Estimated by a model fitted to DFT

With estimated r2SCAN+rVV10, we obtain for a film of rhombohedral CuGaO₂(011̄2) on rhombohedral KSmS₂(0001) a separation work of 0.28 J/m2. Calculations on a film of rhombohedral SrSn₂As₂(0001) on orthorhombic PtGe₂(110) with estimated r2SCAN+rVV10 yield a separation work of 0.66 J/m2. Calculations on a film of trigonal CaZn₂As₂(101̄1) on emplectite BiCuS₂(001) with estimated r2SCAN+rVV10 yield a separation work of 0.55 J/m2. With estimated r2SCAN+rVV10, we obtain for a film of orthorhombic BaH₂(001) on InSe(0001) (P6̄m2) a separation work of 0.38 J/m2. With estimated r2SCAN+rVV10, we obtain for P63/mmc CaIn2P2(0001) on C2/c ZnSiO3(100) a separation work of 1.21 J/m2. Calculations on a film of trigonal HfTe₂(0001) on hexagonal MoSe₂(0001) with estimated r2SCAN+rVV10 (remark: this method failed a lab check: work of separation) yield a separation work of 0.3 J/m2. Calculations on a film of hexagonal Tm(101̄1) on α-Pt₂Si(101) with estimated r2SCAN+rVV10 yield a separation work of 4.06 J/m2. Calculations on the Sn(100)/Nb₂C(0001) (anti-CdI2 type) interface with estimated r2SCAN+rVV10 (remark: this method has passed no lab check, and failed one on pairs that react) yield an ideal work of separation (W_sep) of 3.26 J/m2.